RaBi2F8 in C2/m, #12 was studied in ML-r²SCAN, where its mean electron mass equals 1.24 electron masses.
Within ML-r2SCAN+rVV10 with HSE06 band edges, interstitial Cu in Ag2CdSnSe4 in Pmn21 (remark: further charges may be stable) is found to have a transition level above valence band (+1/0) of 0.73 eV.